Estimates, from a fitted model

Columns: ML-estimated bulk modulus [GPa]; ML-estimated thermal expansion coefficient α [ppm/°C]; ML-estimated volume per atom [Å³ per atom]
ScTa, 100 7.5 21
Sr3SnH2, 31 19.6 26
S0.2HgSe0.8, 55 8.1 27
LiPrV2H4CO7, 71 13.7 10.2
Cu3MnO4, 120 8.6 10.9
Ce2Nd2O7, 160 9.7 14.6
K4Ni3F10, 71 19.2 13.6
Sr4PtCd, 28 20.6 36
CeB2, 140 6.3 12.8
Cr0.8Ti0.2N0.96 (space group Fm-3m, No. 225), 280 9.1 8.7
GdMg10Zn3IO14, 130 10.6 11.6
Eu0.4Ba0.6PtAs, 71 13.5 24
Yb3AgSe5, 65 12.2 25
Sr7In3O2, 42 18.5 29
TaSiTe, 48 11.0 21
BaGd2O4, 110 11.7 16.2
CrAgTe2, 46 11.4 25
Nb7O19Y, 180 6.0 12.5
AlH9C3, 8 26.3 10.1
Sn2CuRu3 (space group Pnma, No. 62), 180 10.9 15.7
tripotassium hexahydridoaluminate (space group R-3, No. 148), 22 24.8 15.4
Hf0.1Sc1.77F2.23, 80 14.3 14.1
In3Pb7, 38 24.9 29
Zn(MgN)2, 110 12.4 12.3